Estimated by a model fitted to DFT

Formula & Symmetry & Case & Functional & Remark & Result \\
\hline
cubic Sc2O3 & Ia-3 & complex of the Cu_Sc substitutional defect and substitutional Sr on the Sc site at nearest-neighbour separation & ML-estimated HSE06 & shallow levels aren't counted & position of the -1/-2 level above the VBM 2.06 eV \\
alpha-GaN & - & Mn on Ga's site next to Ti on Ga's site & estimated HSE06 & - & fixed-charge binding energy for Mn_Ga(-1) + Ti_Ga(+1) → Mn_Ga–Ti_Ga(0) 0.66 eV \\
monoclinic ZrO2 & - & -5 state of Al on the Zr site paired with a Zr vacancy & surrogate r2SCAN & - & diffusion barrier 2.25 eV \\
SiC & F-43m & In_i in charge state +3, 3C & ML-HSE06 & - & migration barrier 3.36 eV \\
C & - & C-site Cu with an adjacent C vacancy with charge 0, diamond-cubic & ML-r2SCAN & - & kinetic barrier to long-range diffusion 6.87 eV \\
Ni & Fm-3m & Bi migration by the vacancy mechanism, fcc, on Ni's site, paired with a vacancy of Ni & ML-predicted r2SCAN & - & migration barrier 1.45 eV \\
α-quartz SiO2 & - & vacancy of Si next to interstitial Na & estimated HSE06 & shallow levels aren't counted & ε(-1/-2) referenced to the valence band edge 4.41 eV \\
tetragonal SrTiO3 & I4/mcm & Sc at a Ti site beside In on the Sr site & surrogate HSE06 & - & binding energy (positive if they attract) (In_Sr(+1) + Sc_Ti(-1) → In_Sr–Sc_Ti(0)) 0 eV \\
β-Ga₂O₃ & C2/m & C atom occupying an O lattice site neighboring interstitial vanadium & ML-hybrid DFT (HSE06) & - & binding energy (positive if they attract) (between neutral defects) 2.2 eV \\
In0.5Ga0.5As, with In and Ga in alternate (001) planes (the real alloy is mostly random) & - & B_In substitution paired with substitutional B on the In sublattice & estimated HSE06 & - & binding energy (positive if they attract) (B_In(0) + B_In(0) → B_In–B_In(0)) -0.26 eV \\
rock-salt TaC & - & Zn_Ta with a neighbouring V_Ta & estimated r2SCAN & - & migration barrier 4.35 eV \\
wurtzite AlN & - & Mn atom at an interstitial site beside substitutional Sc on the Al sublattice & estimated HSE06 & - & binding energy (positive if they attract) (Fermi level at the conduction band's bottom) 0.65 eV \\